Machine-learning estimates, not calculations

Fd-3m ZrMo2(111) on Im-3m Fe(110) by ML-r²SCAN+rVV10 => ideal work of separation 5.18 J m-2
cubic niobium (100) on tetragonal titanium trialuminide (101) by ML-r²SCAN+rVV10 => ideal work of separation 3.83 J m-2
cubic copper (111) on hexagonal niobium nitride (101̄0) by ML-r²SCAN+rVV10 => ideal work of separation 2.21 J m-2
film of vanadium (110) on rock salt-type vanadium carbide (001) by ML-r²SCAN+rVV10 (remark: this method has passed no lab check, and failed one on pairs that react) => ideal work of separation 4.83 J m-2
P42/mnm TaO2(110) on I41/a BaMoO4(101) by ML-r²SCAN+rVV10 (remark: this method failed a lab check: work of separation) => ideal work of separation 1.1 J m-2
orthorhombic nickel monoboride (111) on cubic rhodium (100) by ML-r²SCAN+rVV10 => ideal work of separation 4.95 J m-2
tetragonal lithium cyanamide (101) on monoclinic lanthanum oxyorthosilicate (101̄) by ML-r²SCAN+rVV10 => ideal work of separation 0.93 J m-2
cubic VIr₃ (110) on orthorhombic Pd₃S (110) by ML-r²SCAN+rVV10 => ideal work of separation 4.25 J m-2
film of AgMg (110) on BaO-terminated cubic perovskite-type barium stannate (001) by ML-r²SCAN+rVV10 (remark: this method failed a lab check: a work of adhesion's change between two substrates) => ideal work of separation 0.74 J m-2
trigonal platinum ditelluride (0001) on cubic LiTl (110) by ML-r²SCAN+rVV10 => ideal work of separation 0.84 J m-2
rhombohedral alumina (011̄2) on cubic lithium zinc nitride (110) by ML-r²SCAN+rVV10 => ideal work of separation 1.89 J m-2
orthorhombic ditungsten carbide (101) on tetragonal VNi₃ (001) by ML-r²SCAN+rVV10 => ideal work of separation 5.3 J m-2
cubic gallium arsenide (100) on tetragonal Ba₃In₂O₆ (001) by ML-r²SCAN+rVV10 => ideal work of separation 1.02 J m-2
I4/mcm Ni2B(211) on Fm-3m TaN(100) by ML-r²SCAN+rVV10 => ideal work of separation 3.49 J m-2
orthorhombic AgCd₂GaS₄ (110) on triclinic HZO (101) [baddeleyite (-101)] by ML-r²SCAN+rVV10 => ideal work of separation 0.72 J m-2
cubic iron rhodium (110) on tantalum nitride (101̄1) [P6̄2m] by ML-r²SCAN+rVV10 => ideal work of separation 3.37 J m-2
tetragonal titanium hydride (112) on tetragonal CdZnTe₂ (112) [zincblende (110)] by ML-r²SCAN+rVV10 (remark: this method failed a lab check: work of separation) => ideal work of separation 0.92 J m-2
Fm-3m NbC(100) on R-3c Ni3C(10-14) by ML-r²SCAN+rVV10 => ideal work of separation 3.43 J m-2
rhombohedral bismuth (011̄2) on tetragonal Si₃Ge (112) [diamond structure (110)] by ML-r²SCAN+rVV10 (remark: this method failed a lab check: work of separation) => ideal work of separation 1.28 J m-2
cubic potassium hydride (110) on cubic potassium magnesium fluoride (110) by ML-r²SCAN+rVV10 => ideal work of separation 0.7 J m-2
rhombohedral PtTe (0001) on rhombohedral Bi₃Se₄ (0001) by ML-r²SCAN+rVV10 => ideal work of separation 0.3 J m-2
cubic diiridium phosphide (111) on rhombohedral cadmium chloride (0001) by ML-r²SCAN+rVV10 (remark: this method failed a lab check: work of separation) => ideal work of separation 0.42 J m-2
trigonal Ni₂In₃ (0001) on cubic zirconium dodecaboride (111) by ML-r²SCAN+rVV10 => ideal work of separation 2.39 J m-2
cubic HoMg (110) on cubic gold (111) by ML-r²SCAN+rVV10 => ideal work of separation 3.06 J m-2